# Approximate values from a learned model

compound, symmetry, case, functional, remark, result
glassy Zn0.47Si0.24Al0.17Sn0.12O1.45, -, -, ML-r2SCAN+rVV10, a learned potential made the glass, energy of formation -2.28 eV atom⁻¹
Sc3Ir4Si4, Immm, -, ML-r²SCAN, -, bulk elastic modulus 190 GPa
CsLi6BiO6, R-3m, -, ML-r²SCAN, -, shear modulus μ 48.3 GPa
Sn2Ni, P42/mnm, (100) surface, "ML-BEEF-vdW, on RPBE's structures", -, BEEF-vdW oxygen adsorption energy E_ads 0.60 eV
TiPt2, P21/m, (11-1) surface, ML-r2SCAN+rVV10, -, work function φ 4.81 eV
bilayer OsNBr, -, -, ML-r2SCAN+rVV10, this method failed a lab check, work of separation 0.300 J/m^2
Si3SnSe4O4, P2, -, ML-r2SCAN+rVV10, -, predicted VBM–CBM gap 1.75 eV
film of V3Mg on amorphous Al2O3, -, -, ML-r²SCAN, a learned potential made the glass; this method failed a lab check, gate electrode EWF 3.44 eV